ML-r²SCAN predicts that La4Ir2Ga in C2/m, No. 12 has an average interband ε₂ between 800 and 2500 nm of 37.9.
ML-r²SCAN predicts that Hf2InZr in P4/mcc has an average interband ε₂ between 800 and 2500 nm of 40.3.
ML-r²SCAN gives LaRh3P in Pm-3m, No. 221 an average interband ε₂ between 800 and 2500 nm of 20.9.
ML-r²SCAN gives ZrTa14Nb in Cmmm, No. 65 an average interband ε₂ between 800 and 2500 nm of 19.8.
ML-r²SCAN predicts that Y8Au2C3Sb3 in P-3m1, No. 164 has an average interband ε₂ between 800 and 2500 nm of 17.9.
ML-r²SCAN predicts that Ta4Ag3Al4C2 in P-3m1 has an average interband ε₂ between 800 and 2500 nm of 37.0.
ML-r²SCAN gives Sr2Cu3Bi3 in Immm an average interband ε₂ between 800 and 2500 nm of 16.2.
ML-r²SCAN predicts that Sc3GaSn3 in Cmcm, No. 63 has an average interband ε₂ between 800 and 2500 nm of 34.8.